Approximate values from a learned model for known or invented materials (not simulated directly):

With ML-r2SCAN+U+rVV10, we obtain for Ti₂LiF₇ (P4₂/m, no. 84) (temperature: 300 K) a median lifetime of the phonons responsible for heat conduction of 3.04 ps.
With ML-DFT-r2SCAN, we obtain for MnNa₆N₃ (P6₃/mcm, no. 193) (temperature: 300 K) a median lifetime of the phonons responsible for heat conduction of 4.3 ps.
Calculations on K₂Hf₃O₈ (P2₁/m, no. 11) (temperature: 300 K) with ML-DFT-r2SCAN yield a median lifetime of the phonons responsible for heat conduction of 9.2 ps.
With ML-r2SCAN+rVV10, we obtain for ZnDyRbSe₃ (Cmcm, no. 63) (temperature: 300 K) a median lifetime of the phonons responsible for heat conduction of 9.4 ps.